ML estimates (not first-principles results).

formula & symmetry & system & theory & ionization energy [eV] \\
\hline
K2SiAs2 & Ibam & (130) surface, from the bulk band edges & ML-r2SCAN+rVV10 & 2.52 \\